Nb₃Pb on top of ZnO (101̄0); ML-r²SCAN; interface energy: 0.09 J/m²
SrZnAsF in P4/nmm; ML-r²SCAN+rVV10; shear modulus: 36.2 GPa